ML estimates for known or invented materials (not calculations)

compound, space group, functional, result
K2Ti2Sn2O7, "P-3m1, trigonal", ML-HSE, predicted smallest same-k valence-to-conduction gap with SOC 3.7 eV
Pd2Ir2Au, Immm, ML-r²SCAN, reflectance at the dip 68 %
Ca2Y4Cu3Pd15, "P-4, tetragonal", ML-r²SCAN, optical absorption per unit volume of a small spherical particle in water between 700 and 1350 nm 5.0 μm²/μm³
Y6Fe2Ru, "Immm, orthorhombic", ML-r²SCAN, Curie–Weiss temperature 704 K